# Machine-learning estimates for materials that may not exist (not calculations)

We ran ML-r²SCAN on MgSiSbP in I212121 and found that its ε_inf is 10.
We ran ML-HSE06 on FO16Pr4Rb5Si4 in Cc, No. 9 and found that its ε_inf is 3.0.
When Cs6RbNa2Sc2Bi5 in Fm-3m is calculated with ML-r2SCAN and r2SCAN+rVV10, the ε_inf is 6.7.
When B6H6O6Sr2 in C2/m, No. 12 is calculated with ML-r2SCAN and r2SCAN+rVV10, the ε_inf is 2.8.
We ran ML-HSE06 on Fr2YbCo3O7 in P-1 and found that its ε_inf is 3.7.
We ran ML-r2SCAN+U on Bi3O12Y5 in P-1, No. 2 and found that its ε_inf is 4.4.
We ran ML-HSE06 on Cs2Ge3O9Zr in P63/m, No. 176 and found that its ε_inf is 3.0.
When lithium gallate in I41/amd, No. 141 is calculated with ML-r²SCAN, the ε_inf is 3.7.
We ran ML-HSE06 on Ga2TeSe in Cm and found that its ε_inf is 7.7.
When ordered Cs3ScSe1.5S1.5 in C2/m, No. 12 is calculated with ML-r²SCAN, the ε_inf is 3.5.
We ran ML-r²SCAN on Ca4O9P2 in P-3c1, No. 165 and found that its ε_inf is 3.0.
We ran ML-HSE06 on mercury(I) tellurite in C2/c, No. 15 and found that its ε_inf is 5.3.
We ran ML-r²SCAN on Ir2O10TmYZr in P1, No. 1 and found that its ε_inf is 9.
We ran ML-r²SCAN on Ag2ZnGeSe4 in I-4 and found that its ε_∞ (r2SCAN) is 8.
We ran ML-r²SCAN on LiPTeZn2 in R3m, No. 160 and found that its ε_∞ (r2SCAN) is 8.
When scandium disilicate in P41212, No. 92 is calculated with ML-r2SCAN and HSE06, the ε_inf is 3.3.
We ran ML-r2SCANh on lanthanum phosphate in I41/a, No. 88 and found that its ε_inf is 3.3.
We ran ML-r²SCAN on Ac2CuSbTe5 in Pnma and found that its ε_inf is 15.
When ordered K1.5Na1.5SbO4 in Pnma, No. 62 is calculated with ML-HSE06, the ε_inf is 2.6.
When CsS2Sb in R-3m, No. 166 is calculated with ML-HSE06, on the structure from r2SCAN+rVV10, the electronic contribution to the relative permittivity at the HSE06 level is 7.0.
When B4Ca3F34PbSb4 in R3, No. 146 is calculated with ML-r²SCAN, the ε_∞ (r2SCAN) is 2.2.
We ran ML-r²SCAN on In2O6W in P42/mnm, No. 136 and found that its ε_∞ (r2SCAN) is 5.0.
When tin monoselenide in I41/amd, No. 141 is calculated with ML-HSE06, the ε_inf is 20.
When CsSe2Sm in R-3m, No. 166 is calculated with ML-r2SCAN and r2SCAN+rVV10, the ε_inf is 5.2.